Compound; Symmetry; Functional; Young modulus [GPa]
Ba4Mg4In2Cu3Ni4; No. 139; ML-DFT (r2SCAN); 41